A fitted model's guesses (not calculations)

Q: What does ML-DFT (r2SCAN) give for a $\mathrm{V_{Zr}}$[0] center in ZrGaAg intermetallic (C2) (zirconium-rich environment)?
A: The defect formation enthalpy ΔH$_f$ is 2.72 eV.

Q: What does ML-DFT (r2SCAN) give for a $\mathrm{V_{O}}$[0] center in aluminum bismuth oxide (AlBiO$_2$) (R-3m) (oxygen-rich environment)?
A: The defect formation enthalpy ΔH$_f$ is 4.98 eV.

Task: estimate the ML-DFT (r2SCAN) result for a $\mathrm{V_{Sr}}$[0] center in Sr$_2$Cu$_2$In intermetallic (R-3m) (strontium-rich environment).
Answer: defect formation enthalpy ΔH$_f$ 1.76 eV

Q: What does ML-DFT (r2SCAN) give for a neutral Ta vacancy in Ta6GeBi (P4/nmm) (Ta-rich)?
A: The defect formation enthalpy ΔH$_f$ is 1.73 eV.

Task: estimate the ML-DFT (r2SCAN) result for a $\mathrm{V_{O}}$[0] center in strontium palladium oxide (SrPd$_3$O$_4$) (Pm-3n) (oxygen-rich environment).
Answer: defect formation enthalpy ΔH$_f$ 3.39 eV

Task: estimate the ML-DFT (r2SCAN) result for a $\mathrm{V_{N}}$[0] center in strontium tin nitride (SrSnN$_2$) (I-42d) (nitrogen-rich environment).
Answer: defect formation enthalpy ΔH$_f$ 1.14 eV

Task: estimate the ML-DFT (r2SCAN) result for a $\mathrm{V_{Ag}}$[0] center in AgMgSeF (P4/nmm) (silver-rich environment).
Answer: defect formation enthalpy ΔH$_f$ 0.39 eV

Task: estimate the ML-DFT (r2SCAN) result for a $\mathrm{V_{O}}$[0] center in Ti$_{12}$Ce$_3$Se$_3$O$_{16}$ (P4/mbm) (oxygen-rich environment).
Answer: defect formation enthalpy ΔH$_f$ 5.90 eV

Q: What does ML-r2SCAN+rVV10 give for a $\mathrm{V_{N}}$[0] center in ordered In$_{0.875}$Ga$_{0.125}$N (F-43m) (nitrogen-rich environment)?
A: The defect formation enthalpy ΔH$_f$ is 0.29 eV.

Task: estimate the ML-DFT (r2SCAN) result for a $\mathrm{V_{Mg}}$[0] center in MgSiAs$_2$ (C222) (magnesium-rich environment).
Answer: defect formation enthalpy ΔH$_f$ 3.55 eV

Q: What does ML-DFT (r2SCAN) give for a $\mathrm{V_{Nb}}$[0] center in niobium ruthenium telluride (Nb$_5$Ru$_4$Te$_4$) (I4/m) (niobium-rich environment)?
A: The defect formation enthalpy ΔH$_f$ is 1.22 eV.

Task: estimate the ML-DFT (r2SCAN) result for a neutral Ir vacancy in TiIr2Be (P4/mmm) (Ir-rich).
Answer: defect formation enthalpy ΔH$_f$ 2.61 eV

Task: estimate the ML-DFT (r2SCAN) result for a $\mathrm{V_{O}}$[0] center in calcium cadmium zirconium oxide (Ca$_7$CdZr$_{12}$O$_{32}$) (Cm) (oxygen-rich environment).
Answer: defect formation enthalpy ΔH$_f$ 4.81 eV

Q: What does ML-r2SCAN+rVV10 give for a $\mathrm{V_{S}}$[0] center in calcium zinc molybdenum sulfide (CaZnMo$_6$S$_8$) (P1) (sulfur-rich environment)?
A: The defect formation enthalpy ΔH$_f$ is 3.43 eV.

Task: estimate the ML-DFT (r2SCAN) result for a $\mathrm{V_{Mg}}$[0] center in Ca$_2$Ho$_4$MgBi intermetallic (P2) (magnesium-rich environment).
Answer: defect formation enthalpy ΔH$_f$ 1.41 eV

Task: estimate the ML-DFT (r2SCAN) result for a $\mathrm{V_{Ce}}$[0] center in CeMgZn intermetallic (Pnma) (cerium-rich environment).
Answer: defect formation enthalpy ΔH$_f$ 2.31 eV

Task: estimate the ML-DFT (r2SCAN) result for a $\mathrm{v_{Cu}}$[0] center in sodium copper vanadium oxide (NaCuVO$_4$) (Imma) (copper-rich environment).
Answer: defect formation enthalpy ΔH$_f$ 3.09 eV

Task: estimate the ML-DFT (r2SCAN) result for a $\mathrm{V_{O}}$[0] center in lanthanum tungsten oxide (La$_2$WO$_6$) (Pca2$_1$) (oxygen-rich environment).
Answer: defect formation enthalpy ΔH$_f$ 5.28 eV

Q: What does ML-DFT (r2SCAN) give for a neutral S vacancy in KRbMoS4 (P-1) (S-rich)?
A: The defect formation enthalpy ΔH$_f$ is 2.38 eV.

Task: estimate the ML-DFT (r2SCAN) result for a neutral Se vacancy in Na3ErSe3 (P21/m) (Se-rich).
Answer: defect formation enthalpy ΔH$_f$ 4.69 eV

Q: What does ML-DFT (r2SCAN) give for a $\mathrm{V_{Nb}}$[0] center in Nb$_3$Ir$_4$Rh$_6$W$_2$ intermetallic (P4mm) (niobium-rich environment)?
A: The defect formation enthalpy ΔH$_f$ is 3.51 eV.

Task: estimate the ML-DFT (r2SCAN) result for a $\mathrm{V_{Sn}}$[0] center in SnC$_2$N$_4$ (Pn-3m) (tin-rich environment).
Answer: defect formation enthalpy ΔH$_f$ 4.07 eV

Q: What does ML-DFT (r2SCAN) give for a neutral Si vacancy in Rb2SiTe2Se (C2/m) (Si-rich)?
A: The defect formation enthalpy ΔH$_f$ is 2.02 eV.

Q: What does ML-DFT (r2SCAN) give for a $\mathrm{V_{Cu}}$[0] center in copper tin oxide (CuSnO$_3$) (R-3) (copper-rich environment)?
A: The defect formation enthalpy ΔH$_f$ is 3.25 eV.